Estimates for ideal, clean interfaces

| compound | theory | remark | work of separation [J/m²] |
|---|---|---|---|
| Ru5Si3 (100) grown on Mg2V2O7 (001) | ML-predicted r2SCAN+rVV10 | this method failed a lab check: work of separation | 1.31 |
| film of Li (110) on Ti-terminated 211 MAX-structured Ti2SnC (0001) | ML-predicted r2SCAN+rVV10 | this method has passed no lab check, and failed one on pairs that react | 2.04 |